Surrogate-model predictions

estimated HSE06 run on monoclinic HfO2, La on Hf's site next to Mo on Hf's site finished: association energy for La_Hf(-1) + Mo_Hf(-1) → La_Hf–Mo_Hf(-2) = -0.05 eV